Compound & Symmetry & System & Theory & Remark & Result \\
\hline
amorphous Te$_{0.88}$Nb$_{0.12}$O$_{2.06}$ & - & - & ML-r2SCAN+rVV10 & a learned potential made the glass & formation energy per atom (E$_{form}$) -1.32 eV/atom \\
amorphous gallium phosphorus yttrium silicon oxynitride (Ga$_{0.32}$P$_{0.24}$Y$_{0.23}$Si$_{0.21}$O$_{0.738}$N$_{0.738}$) & - & - & ML-r2SCAN+rVV10 & a learned potential made the glass & dens. 4.19 g/cm³ \\
Pt & Fm-3m & dilute Mo solute & ML-r2SCAN meta-GGA & - & heat of solution ΔH$_{sol}$ from the pure element -1.81 eV \\
ScS3Se3 & R-3 & - & ML-r2SCAN meta-GGA & - & B$_{0}$ 16.2 GPa \\